{"formula": "niobium nitride (100) (Fm-3m)/bismuth telluride (0001) (R-3m) stack", "xc": "ML-r2SCAN+rVV10", "remark": "this method failed a lab check", "work of separation [J/m²]": 0.75}
{"formula": "copper dialuminide (211) (I4/mcm)/calcium magnesium nitride (0001) (P-3m1) stack", "xc": "ML-r2SCAN+rVV10", "remark": "this method failed a lab check", "work of separation [J/m²]": 1.37}
{"formula": "nickel germanide (001) (Pnma)/dinickel silicide (100) (Pnma) stack", "xc": "ML-r2SCAN+rVV10", "remark": "this method failed a lab check", "work of separation [J/m²]": 3.27}
{"formula": "HZO (001) (P-1) [baddeleyite (001)]/Ru₂Si (001) (Pnma) stack", "xc": "ML-r2SCAN+rVV10", "remark": "this method failed a lab check", "work of separation [J/m²]": 1.75}
{"formula": "tin dioxide (100) (P4₂/mnm)/molybdenum trioxide (100) (Pnma) stack, lattice match 2", "xc": "ML-r2SCAN+rVV10", "remark": "this method failed a lab check", "work of separation [J/m²]": 0.26}
{"formula": "terbium oxytelluride (103) (I4/mmm)/silicon nitride (10-10) (P6₃/m) stack", "xc": "ML-r2SCAN+rVV10", "remark": "this method failed a lab check", "work of separation [J/m²]": 1.96}
{"formula": "TaVO₅ (100) (Pnma)/magnesium metavanadate (10-1) (C2/m) stack", "xc": "ML-r2SCAN+rVV10", "remark": "this method failed a lab check", "work of separation [J/m²]": 0.67}
{"formula": "Im-3m Cs(110) on Pnma GdAlO3(001)", "xc": "ML-r2SCAN+rVV10", "remark": "this method failed a lab check", "work of separation [J/m²]": 0.51}
{"formula": "R-3m CuCrO2(1-102) on Pm-3m RbMnF3(100)", "xc": "ML-r2SCAN+rVV10", "remark": "this method failed a lab check", "work of separation [J/m²]": 1.33}
{"formula": "R-3m NaInS2(10-14) on P-3m1 SrMg2Bi2(0001)", "xc": "ML-r2SCAN+rVV10", "remark": "this method failed a lab check", "work of separation [J/m²]": 0.66}
{"formula": "LiPd (10-11) (P-6m2)/RbDyS₂ (0001) (R-3m) stack", "xc": "ML-r2SCAN+rVV10", "remark": "this method failed a lab check", "work of separation [J/m²]": 0.29}
{"formula": "lead titanate (110) (Pm-3m)/silica (01-11) (P3₂21) stack", "xc": "ML-r2SCAN+rVV10", "remark": "this method failed a lab check", "work of separation [J/m²]": 2.11}
{"formula": "Pm-3m YPd3(100) on Pm-3m BaSnO3(100)", "xc": "ML-r2SCAN+rVV10", "remark": "this method failed a lab check", "work of separation [J/m²]": 2.88}
{"formula": "lithium (110) (Im-3m)/Ta₂GaC (0001) (P6₃/mmc) stack", "xc": "ML-r2SCAN+rVV10", "remark": "this method failed a lab check", "work of separation [J/m²]": 2.33}
{"formula": "strontium titanate (100) (Pm-3m)/tantalum diboride (10-11) (P6/mmm) stack", "xc": "ML-r2SCAN+rVV10", "remark": "this method failed a lab check", "work of separation [J/m²]": 1.52}
{"formula": "aluminum (110) (Fm-3m)/ScAl₃N₄ (010) (Cm) [wurtzite (11-20)] stack", "xc": "ML-r2SCAN+rVV10", "remark": "this method failed a lab check", "work of separation [J/m²]": 1.72}
{"formula": "Fm-3m SrF2(111) on Fd-3m Si(110), fit 2", "xc": "ML-r2SCAN+rVV10", "remark": "this method failed a lab check", "work of separation [J/m²]": 0.70}
{"formula": "MgPd (111) (Pm-3m)/CaCd₂P₂ (0001) (P-3m1) stack", "xc": "ML-r2SCAN+rVV10", "remark": "this method failed a lab check", "work of separation [J/m²]": 1.76}
{"formula": "Ti₃AlN (111) (Pm-3m)/boron arsenide (110) (F-43m) stack", "xc": "ML-r2SCAN+rVV10", "remark": "this method failed a lab check", "work of separation [J/m²]": 3.30}
{"formula": "cobalt (0001) (P6₃/mmc)/platinum(II) sulfide (101) (P4₂/mmc) stack", "xc": "ML-r2SCAN+rVV10", "remark": "this method failed a lab check", "work of separation [J/m²]": 2.45}
{"formula": "I4/mmm RbAgO(110) on Pmmn Ag3Sn(001)", "xc": "ML-r2SCAN+rVV10", "remark": "this method failed a lab check", "work of separation [J/m²]": 0.68}
{"formula": "gallium selenide (0001) (P-6m2)/zirconium silicate (110) (I4₁/amd) stack", "xc": "ML-r2SCAN+rVV10", "remark": "this method failed a lab check", "work of separation [J/m²]": 0.23}
{"formula": "Mo₃Te₄ (11-20) (R-3)/arsenic telluride (100) (C2/m) stack", "xc": "ML-r2SCAN+rVV10", "remark": "this method failed a lab check", "work of separation [J/m²]": 0.26}
{"formula": "germanium selenide (001) (Pnma)/Cr₅B₃ (101) (I4/mcm) stack, lattice match 3", "xc": "ML-r2SCAN+rVV10", "remark": "this method failed a lab check", "work of separation [J/m²]": 2.65}